Estimates, from a fitted model

# ML-estimated direct gap E_g^d [electron volts]; ML-estimated shear modulus [GPa]; ML-estimated linear expansion coefficient [10⁻⁶/K]; ML-estimated high-frequency dielectric constant
BiS0.75Se0.25I | 1.50 12.4 22.1 10.0
TiAg4Se4 | 1.54 13.2 13.2 7.7
(CH3MnH3)3Dy2I9 | 2.84 8.1 23.3 4.14
tricalcium diarsenide (Ca3As2) | 1.95 24.8 16.1 7.3
Nd3Mg4P2N9 | 3.66 84 8.6 5.3
PtGe3P3 | 1.39 66 7.9 17.4
H6O3S2Zr4 | 2.88 55 10.2 6.3
Sn0.73In0.27S (Pnma) | 1.49 20.2 14.3 11.5
AlBi2Se2BrF4 | 2.46 20.0 17.3 5.2
BeH4N2 | 5.83 16.1 21.4 2.46
Co2AgO4 (I4_1/a) | 0.92 37.8 10.7 7.8
Ge0.4Sn0.6S | 1.38 20.7 13.6 11.7
IrGe3As3 | 1.11 64 8.5 18.8
Ba2Cs2ZrSe5 | 2.25 14.5 20.6 4.80
Eu0.25Ba0.75Fe2As2 (I4/mmm) | 0.61 38.0 15.0 13.4
Li2Ta4O11 | 4.42 69 8.9 4.54
HfNF | 3.85 92 8.1 4.94
VCoAgBiSe6 | 0.66 17.6 14.2 12.8
NaBTe2 | 1.77 9.1 24.2 6.5
Cu4MoSe4 | 1.38 27.5 11.6 8.8
calcium disulphide (CaS2) (I4/mcm) | 3.28 32.8 15.4 5.3
Cu3PH4 (Pmn2_1) | 2.40 29.7 19.0 7.0
Ba3Ag2Ge2Se8 | 1.87 18.6 14.2 6.6